Estimates, from a fitted model

Columns: ML-estimated shear modulus μ [gigapascals]; ML-estimated highest optical mode frequency [THz]
La2Zr2Sn3O13: 75 22.4
In4SnSe7: 14.7 6.94
Mg1.9Pd0.1Si0.44Sn0.55Bi0.01: 33.8 8.91
Sm3Au2F16: 18.1 18.4
Bi0.2As0.8: 26.5 6.66
SnNi6Ge3O13: 75 22.9
Ta2Si2O: 112 18.4
Mo0.8W0.2NbV: 60 9.54